# Approximate values from a learned model (not calculations)

Q: What does ML-r2SCAN+rVV10 give for a Fe(100) contact to ML WSe₂?
A: The Wad (unrelaxed) is 0.95 J/m2.